A fitted model's guesses for possibly hypothetical materials.

ML-DFT (r2SCAN) gives Rb2WSiN4 (F-43m) (at 300 K) a κ$_L$ (isotopically pure) of 5.5 W/(m·K).
ML-DFT (r2SCAN) predicts that Mg$_2$ZnGaN$_3$ (magnesium zinc gallium nitride) (P-1) has a shear modulus of 70 GPa.